Mg4CuF (space group Cmcm); ML-DFT-r2SCAN; interband imaginary permittivity ε″ at 0.5 eV: 76
Ti3Nb12V3Co5Si15 (space group #139); ML-DFT-r2SCAN; interband imaginary permittivity ε″ at 0.5 eV: 77
Ba2CuZnGa2 (space group Ibam); ML-DFT-r2SCAN; interband imaginary permittivity ε″ at 0.5 eV: 38
NbRu6Al5 (space group Cmmm); ML-DFT-r2SCAN; interband imaginary permittivity ε″ at 0.5 eV: 66